Estimates, from a fitted model

For each compound: ML-estimated hardness [gigapascals]; ML-estimated heat of formation [eV per atom]; ML-estimated Debye temperature [K]
Sb0.989Ir0.993Os0.01Pt0.009S0.993 (P213) 12.9, -0.59, 340
Ge2H6Se 1.20, 0.03, 196
Pt5.52Rh0.48 (Fm-3m) 0.86, 0.04, 238
Cu2Pd 2.70, -0.11, 307
SrErP4 5.1, -1.04, 318
Al2.9285Ni2.0495Fe0.0132La0.0088 14.5, -0.58, 582
Ge2Pd3 4.80, -0.53, 260
B0.39ScRh3C0.61 7.4, -0.69, 397
Mn2.15Ir5B0.4As1.6 6.6, -0.29, 255
Mn2FeCo 3.67, -0.12, 432
Zr0.18Ta0.82Ti 3.63, -0.03, 196
HfNbC 11.2, -0.76, 334
Cs2Te2S3O16 2.76, -1.50, 253
Ti0.79Zr0.21B2 (P6/mmm, No. 191) 25.3, -1.07, 1117
AgAlSnTe4 1.96, -0.33, 173
EuSmAgS3 1.88, -1.85, 245
Ta0.07V0.93C 31.4, -0.56, 893
VSi 12.9, -0.52, 651
Na5BiF8 1.66, -2.74, 331
LaTlTe2 1.26, -1.25, 148
Sm6TeO12 8.6, -3.37, 421
GaLaPt 4.46, -1.03, 196
YB3.2O0.8 28.1, -1.29, 826
Li0.69Ta0.31C 10.1, -0.29, 509